Machine-learning estimates, not calculations

Rh, migration of the He interstitial | ML-DFT-r2SCAN | migration barrier: 0.45 eV